Neural-network predictions for known or invented materials (not simulated directly)

ML-r2SCAN predicts that ZnRh14Ga (Pmmm) has an interband ε2 (0.5 eV) of 231.